| compound | symmetry | case | method | result |
|---|---|---|---|---|
| Fe₅Ga₂Si | I4/mmm | (100)-oriented surface | ML-RPBE | ΔE_COOH* (RPBE) -0.97 eV |
| Mn₄Pd₃Pt | I4/mmm | (301)-oriented surface | ML-RPBE | ΔE_CO* (RPBE) -0.99 eV |
| FeZnBa | P4/nmm | (103)-oriented surface | ML-r2SCAN | *OH adsorption energy ΔE from r2SCAN -1.92 eV |
| ZrMoC | P4/nmm | (001)-oriented surface | ML-RPBE | RPBE adsorption energy of Cl -1.41 eV |
| Sc₆Pd₅ | Immm | (011)-oriented surface | ML-r2SCAN | ΔE_H* (r2SCAN) -0.91 eV |
| NbFe₂Ca₃ | P2₁/m | (10-1)-oriented surface | ML-r2SCAN | ΔE_H* (r2SCAN) -0.74 eV |
| ordered Cu₂Te₀.₅S₂.₅ | Fmm2 | (001)-oriented surface | ML-RPBE | RPBE adsorption energy of O 1.66 eV |
| Sc₁₂Zn₈Cr₂Sb₃Ru₃ | P1 | (10-1)-oriented surface | ML-r2SCAN | ΔE_H* (r2SCAN) -1.01 eV |
| Y₂Co₂Si₂C | C2/m | (001)-oriented surface | ML-r2SCAN | ΔE_O* (r2SCAN) -2.04 eV |
| V₂FeNiRu₂ | Pmma | (010)-oriented surface | ML-r2SCAN | *H₂O adsorption energy ΔE from r2SCAN -0.76 eV |
| Zr₅Co₄ | C2/m | (20-3)-oriented surface | an ML model of the study of adsorption in HSE06+D4 (starting from r²SCAN's structures) | E_ads(F) from HSE06+D4 -2.78 eV |
| Sr₂Cu₂S₃ | C2/m | (101)-oriented surface | an ML model of the study of adsorption in HSE06 (starting from r²SCAN+rVV10's structures) | HSE06-calculated sulfur adsorption energy ΔE_S 0.19 eV |